Machine-learning estimates for real and hypothetical materials.

LaTlSe₄ [P4/nbm, #125]
functional: ML-r2SCAN+rVV10
hole effective mass: 0.5 m0

1L-phosphorene in contact with PtTe₂
functional: ML-r2SCAN+rVV10 with HSE06 band edges
remark: this method failed a lab check
n-type Schottky barrier height: 0.5 eV

K₁₅Ga₇Tl₈O₂₈ClH₂F₃ [P1, #1]
functional: ML-HSE06 hybrid DFT
predicted Eg: 2.5 eV

Li4Ti2Ni3Sn3N10 [R3m]
functional: ML-r2SCAN meta-GGA
hole effective mass: 1.4 m0

InRbCsSb₂ [Pnma, #62], Sb vacancy, in the growth that favours it most
functional: ML-r2SCAN+rVV10 with HSE06 band edges
remark: further charges may be stable
defect formation energy at mid-gap: 0.9 eV

TiN on a CdSe(10-10) substrate
functional: ML-r2SCAN meta-GGA
specific interfacial energy: 1.3 J/m²

germanium(IV) selenide [I-42d, #122], substitutional Ga on the Ge site
functional: ML-r2SCAN+rVV10 with HSE06 band edges
remark: further charges may be stable
acceptor ionization energy (0/−): 0.4 eV

Ga₂GeS [I-42d, #122], (110) facet, from the bulk band edges
functional: ML-HSE06 hybrid DFT
valence band maximum below the vacuum level: 5.4 eV

glassy Si₀.₄₂Sr₀.₂₇Al₀.₂₄La₀.₀₇O₁.₅₇₅
functional: an ML model of a learned potential
density: 3.4 g/cm³

Ti₂CuSiGeAu [Immm, #71]
functional: ML-r2SCAN meta-GGA
E_form: -0.4 eV per atom

TbRb₅O₄ [P-1, #2], (011) facet
functional: ML-r2SCAN meta-GGA
surface energy per unit area: 0.3 J/m²

Ga₂PdSc₅ [Cmcm, #63]
functional: ML-PBEsol + SOC
resistivity ρ at 300 K: 154 μΩ·cm